Rough figures, taken from calculations and perturbed at random.

For reference, the approximate PBE0 transition level above valence band (+1/0) for the (Al(Hf)–Va(O)) defect complex in polar orthorhombic HfO2 (No. 29) is about 4.5 eV.
For silicon sitting on aluminum or gallium sites where the AlN layer meets the underlying GaN(0001) (2.85×10¹⁴ cm⁻²), the energy relative to the main interface site (in place of Ga, in the fifth atomic layer of GaN) at the approximate r²SCAN level of theory is -0.1 eV.
Entry for the (N(O)–H(i)) defect complex in hafnon (HfSiO4): approximate HSE06 metastable transition level below conduction band (+1/0) = 6.20 eV.
In approximate HSE06 + spin-orbit coupling, the electron barrier from the first layer into the second associated with Mg0.0625Zn0.9375O/Mg0.25Cd0.125Zn0.625O on ZnO(0001) is about -0.01 eV.
In the approximate PBE0 description of the (Ge(Y)–N(O)) defect complex in bixbyite Y2O3, the transition level above valence band (+1/0) is 2.9 eV.
Note that the approximate HSE06 metastable transition level above valence band (+6/+5) for the (F(O)–N(O)) defect complex in anatase TiO2 (No. 141) (remark: F_O–N_O(+6) has rearranged away from the named sites; F_O–N_O(+6) may not be converged) is about 2.04 eV.
For a system consisting of WSi2N4 on Mo0.75W0.25Te2, the approximate r2SCAN+rVV10 with HSE06 band edges electron barrier from the lower sheet into the upper is 1.0 eV.
Going by approximate r²SCAN, the energy relative to the main interface site (in place of P, in the second atomic layer of InP) for carbon sitting on arsenic or phosphorus sites where the In0.5Al0.5As layer meets the underlying InP(001) (1.43×10¹⁴ cm⁻²) should be about 0.26 eV.
The approximate r²SCAN functional places the segregation energy at the deepest site for Mn in Ru at 600 K at about 0.1 eV.
Modelling Al on Ga's site next to a vacancy of Zn in InGaZnO4 (P2/m, an ordered alloy) (remark: the host may rearrange around Al_Ga–v_Zn(0); Al_Ga–v_Zn can rearrange into a lower defect; the host may rearrange around v_Zn(0)) with approximate HSE06, one finds that the binding energy (positive if they attract) (between neutral defects) is 0.22 eV.
